ML-r2SCAN+rVV10 gives C4H2BrN3O2 in Pna21 a mean electron effective mass of 6 electron masses. ML-r2SCAN+U predicts that Ba2Nb2Zn2Fe3O12 in P-1 has a mean electron effective mass of 1.6 electron masses. ML-r²SCAN predicts that AgAlP2O7 in P21/c has a mean electron effective mass of 0.5 electron masses. ML-r²SCAN gives Sm2O2(CN2) in P-3m1 a mean electron effective mass of 0.8 electron masses. ML-r2SCAN+rVV10 predicts that NaBaO(OH) in P21 has a mean electron effective mass of 0.5 electron masses. ML-r²SCAN predicts that La2Be2SiO7 in P-421m has a mean electron effective mass of 2.0 electron masses. ML-r2SCAN+U gives CaV(PO4)2 in C2/m a mean electron effective mass of 7 electron masses. ML-r2SCAN+rVV10 gives C4Li6O6Ba in P21/c a mean electron effective mass of 4 electron masses. ML-r²SCAN predicts that KZnRhF6 in P42nm has a mean electron effective mass of 4 electron masses. ML-r²SCAN predicts that BiAlTeO6 in P-31c has a mean electron effective mass of 0.6 electron masses. ML-r2SCAN+rVV10 predicts that C14H11CsO4 in P42/mmc has a mean electron effective mass of 5 electron masses. ML-HSE06 with spin-orbit coupling where it matters gives Zn3Fe3B7O18 in Pm (carriers: electrons) a mean electron effective mass of 22 electron masses. ML-r²SCAN predicts that Np3Cu6Si2P4O30 in C2/m has a mean electron effective mass of 7 electron masses. ML-r2SCAN+rVV10 gives MgGa2GeN4 in Cmc21 a mean electron effective mass of 0.22 electron masses. ML-r2SCAN+rVV10 predicts that FeBr2Cl in Amm2 has a mean electron effective mass of 9 electron masses. ML-r2SCAN+rVV10 predicts that CsLiGeSeS6 in P21/m has a mean electron effective mass of 1.3 electron masses. ML-r2SCAN+rVV10 predicts that AlGa2Bi3Se3S6 in Cmcm has a mean electron effective mass of 0.4 electron masses. ML-r2SCAN+rVV10 gives Cs2NaNpOsCl9 in Cm a mean electron effective mass of 20 electron masses. ML-r²SCAN gives Sr5Ge3O11 in P-1 a mean electron effective mass of 0.5 electron masses. ML-r2SCAN+rVV10 gives C8H20N6Ir2 in Cc a mean electron effective mass of 3 electron masses. ML-r2SCAN+U predicts that Cr2UO6 in P42/mnm has a mean electron effective mass of 10 electron masses. ML-r2SCAN, without spin-orbit coupling, over all directions predicts that Li3Co3S4O2 in P1 has a mean electron effective mass of 2.3 electron masses. ML-r²SCAN gives Sr(NO3)2 in P-4 a mean electron effective mass of 6 electron masses. ML-r²SCAN gives CoFeVO5 in Pnma a mean electron effective mass of 13 electron masses. ML-r²SCAN predicts that Tl5GaW4O14F2 in C2/c has a mean electron effective mass of 2.1 electron masses. ML-r2SCAN+rVV10 predicts that KTl4PbSeCl6 in Pma2 has a mean electron effective mass of 0.9 electron masses. ML-r2SCAN+rVV10 gives Cs2CuVS4 in Fddd a mean electron effective mass of 4 electron masses. ML-r²SCAN gives La3Ag6BiSe4S2 in Imm2 a mean electron effective mass of 0.3 electron masses. ML-r2SCAN+U gives Li10Gd3Dy2I5O30 in Cmc21 a mean electron effective mass of 0.8 electron masses. ML-r²SCAN predicts that Na6Li2Ti3SnS12 in Pna21 has a mean electron effective mass of 6 electron masses. ML-r2SCAN+U gives Cu7RuV8O32 in P1 a mean electron effective mass of 6 electron masses. ML-HSE06 with spin-orbit coupling where it matters, over all directions predicts that MgZnSe2 in P-4m2 has a mean electron effective mass of 0.19 electron masses.